Estimated by a model fitted to DFT

A Cu atom at an interstitial site beside Mn replacing a Hf atom in monoclinic HfO2 was studied in ML-predicted HSE06, where its fixed-charge binding energy (q = 0) equals 1.61 eV.